Estimated by a model fitted to DFT

| Crystal | Space group | Case | Theory | Remark | Result |
|---|---|---|---|---|---|
| α-Al2O3 | - | nearest-neighbour configuration of interstitial Cu and an extra O atom between lattice sites | ML-predicted HSE06 | - | binding energy (attraction positive) for Cu_i(+1) + O_i(-2) → Cu_i–O_i(-1) 1.38 eV |
| monoclinic HfO2 | - | Ca on Hf's site next to P on O's site | ML-predicted HSE06 | shallow levels aren't counted | energy of the +1/-1 transition above the valence band top 2.96 eV |
| SiC | - | In_C with a neighbouring V_C, q = +1, 3C | ML-r2SCAN | - | kinetic barrier to long-range diffusion 6.89 eV |
| wurtzite GaN | - | Al_Ga substitution paired with a Si_N substitution | surrogate HSE06 | - | fixed-charge binding energy for Al_Ga(0) + Si_N(+3) → Al_Ga–Si_N(+3) 0.29 eV |
| bixbyite In2O3 | - | nearest-neighbor pair of a scandium atom occupying an indium site and potassium in place of one indium atom | estimated HSE06 | shallow levels aren't counted | +1/0 level, VBM-referenced 0.54 eV |
| baddeleyite (ZrO2) | - | one Cd atom in place of a host Zr atom adjacent to Sc on the Zr sublattice | ML-estimated HSE06 | - | binding energy (positive if they attract) (Fermi level at the host's own trapped hole's level) 0.57 eV |
| silicon | - | Li_i-N_i pair | ML-estimated HSE06 | - | binding energy when E_F lies at the conduction band's bottom 1.37 eV |
| zinc-blende GaAs | - | Si_As-N_i complex | ML-HSE06 | - | energy gain upon Si_As(-1) + N_i(-1) → Si_As–N_i(-2) -0.12 eV |
| beta-Ga2O3 | C2/m | F_O-Ni_i complex | estimated HSE06 | shallow levels aren't counted | thermodynamic charge transition level (+2/+1) from the valence band 2.71 eV |
| Hf0.5Zr0.5O2 in hafnia's polar orthorhombic form, with Hf and Zr in alternate (001) planes | - | Ta on the Hf sublattice directly beside a single Hf interstitial | ML-predicted HSE06 | - | binding energy for all-neutral constituents 1.18 eV |
| α-quartz GeO2 | P3121 | Ti on Ge's site next to interstitial F | estimated HSE06 | shallow levels aren't counted | transition level for +1/0 relative to the VBM 0.93 eV |
| wurtzite AlN | - | Sc_Al-K_i complex | surrogate HSE06 | - | binding energy for all-neutral constituents 0.35 eV |